Values estimated by a neural network for possibly hypothetical materials (not calculations).

ML-r2SCAN+rVV10 run on Rh2TiTe6 in C2/m, No. 12 finished: shear modulus = 22.7 GPa
ML-r2SCAN+rVV10 run on Ta3Zn2 in I4/mmm, No. 139 finished: shear modulus = 68 GPa